Estimates, from a fitted model

For each compound: ML-estimated bulk modulus K [gigapascals]; ML-estimated Debye characteristic temperature [kelvins]; ML-estimated highest phonon frequency [cm⁻¹]; ML-estimated thermal conductivity [W/(m K)]
Rh5F3 = 160 320 410 29
CuN = 90 310 880 14
Fe2GaC = 180 460 690 13
Ba3Sb2 = 29 160 130 0.9
BaTaF7 = 43 260 660 1.6
FeTe0.782S0.138 = 39 200 320 2.0
In0.708Si0.0404Pd0.7676Au0.484 = 130 190 220 28
K(HfP3)4 = 78 340 460 6.6
CoNiAs4 = 140 380 320 17
Ti3IPt2 = 100 240 280 3.3
HfNbCeTi = 76 180 230 13
LaSb2Pd (P4/nmm, tetragonal) = 77 230 170 9
Al0.3In0.7Ru = 180 350 300 40
NbC0.2425Si0.7275 = 200 500 580 23
CaNiGe2S6 (C2/c, monoclinic) = 43 280 450 1.7
Ir0.98Pt0.02 = 350 400 200 130
Nb2CoNi3O9 = 180 500 790 3.0
YNiGa4 = 90 330 250 28
Ca0.7La0.57Ti0.43Fe0.3O3 (Pnma, orthorhombic) = 150 500 770 2.0
Ti0.9P0.1 = 120 410 390 7.2
Ni0.81Rh0.19 = 200 430 270 78
Ta2ReB2 = 330 490 630 33
LiInI4O8 = 41 230 760 1.2
Sr2Li2NiTe2O2 = 48 230 610 1.8